Estimated by a model fitted to DFT

crystal & functional & remark & work of separation [J m-2] \\
\hline
I4/mmm Na4OI2(001) on I-42m Cu2CdSnTe4(001) & ML-r2SCAN+rVV10 & - & 0.28 \\
Fd-3m LaPt$_2$(110)/Pnnm RuAs$_2$(010) interface & ML-r2SCAN+rVV10 & this method failed a lab check: work of separation & 2.3 \\
I4$_1$md TaP(101)/Fm-3m GeTe(110) interface & ML-r2SCAN+rVV10 & this method failed a lab check: work of separation & 1.59 \\
Cmcm Sr2Ta2O7(010) on Fm-3m K2SnCl6(110) & ML-r2SCAN+rVV10 & - & 0.21 \\